Estimates for ideal, clean interfaces

Within ML-predicted r²SCAN+rVV10, a cubic rubidium hexachlorotellurate (111)/rhombohedral Sb2Te2Se(0001) junction is found to have an interfacial work of separation of 0.23 J m-2.
Within ML-predicted r²SCAN+rVV10, P63/mmc AuSn(10-10) on Pm-3m ScPt3(100) is found to have an interfacial work of separation of 2.63 J m-2.
Cmcm ZrSi2(010) on P43212 ZnP2(001) was studied in ML-predicted r²SCAN+rVV10 (remark: this method failed a lab check: work of separation), where its interfacial work of separation equals 1.97 J m-2.
a fcc copper(100)/layered lithium niobite (0001) junction was studied in ML-predicted r²SCAN+rVV10 (remark: this method failed a lab check: work of separation), where its interfacial work of separation equals 1 J m-2.
a monoclinic tantalum diantimonide (20-1)/tetragonal Hf2Ge(211) junction was studied in ML-predicted r²SCAN+rVV10, where its interfacial work of separation equals 2.21 J m-2.
Within ML-predicted r²SCAN+rVV10, a hexagonal Ti2GaC(0001)/tetragonal CuBSe2(101) junction (remark: this method failed a lab check: work of separation) is found to have an interfacial work of separation of 2.98 J m-2.
Within ML-predicted r²SCAN+rVV10, Pna21 ZnGeN2(010) on R-3c Ga2O3(01-12) is found to have an interfacial work of separation of 3.06 J m-2.
a hexagonal silicon nitride (10-10)/orthorhombic calcium sulfate (001) junction was studied in ML-predicted r²SCAN+rVV10, where its interfacial work of separation equals 0.71 J m-2.
Within ML-predicted r²SCAN+rVV10, a hexagonal Pt2Si3(0001)/cubic MgAu(111) junction is found to have an interfacial work of separation of 2.06 J m-2.
Within ML-predicted r²SCAN+rVV10, Im-3 IrAs3(110) on C2/c Ta2O5(111) is found to have an interfacial work of separation of 0.94 J m-2.
Within ML-predicted r²SCAN+rVV10, P42/mnm MgF2(110) on P-3m1 BaMg2P2(0001) is found to have an interfacial work of separation of 0.68 J m-2.
a tetragonal Nb3Si(100)/monoclinic bismuth vanadate (010) junction was studied in ML-predicted r²SCAN+rVV10 (remark: this method failed a lab check: work of separation), where its interfacial work of separation equals 2.65 J m-2.